Approximate values: calculated results with some random noise added.

Note that the approximate DFT-HSE06 binding energy (positive if they attract) (between neutral defects) for Mg on Ti's site next to Nb on Ti's site in rutile TiO2 (P42/mnm) (remark: sensitive to the host's soft mode) is 3.38 eV.
For the binding energy (positive if they attract) (between neutral defects) for the Be_Si-Mg_Si complex in 4H-silicon carbide, the approximate DFT-HSE06 value is about 0.9 eV.
The predicted binding energy (positive if they attract) (between neutral defects) for a complex of a silicon-on-carbon antisite and substitutional vanadium on the silicon site in 4H-silicon carbide, using approximate DFT-HSE06, is about 0.5 eV.
When the Ge_Si-H_i complex in Si (silicon) is treated with approximate DFT-HSE06, the binding energy (positive if they attract) (between neutral defects) is 0.0 eV.
System: the Ca_Hf-Sc_Hf complex in monoclinic hafnium oxide (remark: the host may rearrange around Ca_Hf–Sc_Hf(0); the host may rearrange around Ca_Hf(0)); functional: approximate DFT-HSE06; binding energy (positive if they attract) (between neutral defects): about 1.5 eV.
For the Se_P-V_In complex in InP (indium phosphide) (remark: Se_P–v_In can rearrange into a lower defect; v_In(0) can rearrange into a lower defect; the host may rearrange around v_In(0); v_In can rearrange into a lower defect), the binding energy (positive if they attract) (between neutral defects) at the approximate DFT-HSE06 level of theory is 2.14 eV.
For a vacancy of C next to a vacancy of C in 4H-SiC (P63mc), the binding energy (positive if they attract) (between neutral defects) at the approximate DFT-HSE06 level of theory is about 1.89 eV.
If approximate DFT-HSE06 is used for the Mg_In-Sn_In complex in InP (indium phosphide), the resulting binding energy (positive if they attract) (between neutral defects) is about 1.9 eV.
System: the C_Si-Sn_Ge complex in zinc-blende Si0.5Ge0.5 (atomically ordered alloy) (remark: C_Si–Sn_Ge(0) can rearrange into a lower defect; C_Si(0) can rearrange into a lower defect; Sn_Ge(0) can rearrange into a lower defect); functional: approximate DFT-HSE06; binding energy (positive if they attract) (between neutral defects): 0.6 eV.
Applied to the P_N-P_N complex in GaN (gallium nitride), approximate DFT-HSE06 gives the binding energy (positive if they attract) (between neutral defects) as -0.09 eV.
When the Ge_Si-Ge_Si complex in β-silicon nitride is treated with approximate DFT-HSE06, the binding energy (positive if they attract) (between neutral defects) is 0.17 eV.
Result for the As_Ge-S_Ge complex in Ge (germanium), approximate DFT-HSE06 level, binding energy (positive if they attract) (between neutral defects): about 0.68 eV.
With exchange and correlation described by approximate DFT-HSE06, the binding energy (positive if they attract) (between neutral defects) for the Cl_C-P_Si complex in 4H-silicon carbide (P6_3mc) is 2.21 eV.
The binding energy (positive if they attract) (between neutral defects) obtained with approximate DFT-HSE06 for Sc on Al's site next to Si on Al's site in wurtzite AlN (P63mc) is 0.7 eV.
Entry for the Sn_In-Zn_Ga complex in CuAu-I ordered In0.5Ga0.5As (atomically ordered alloy): approximate DFT-HSE06 binding energy (positive if they attract) (between neutral defects) = 1.35 eV.
Note on the Zr_Si-V_Si complex in alpha-quartz silica (remark: Zr_Si–v_Si can rearrange into a lower defect): binding energy (positive if they attract) (between neutral defects) with approximate DFT-HSE06 is 3.0 eV.
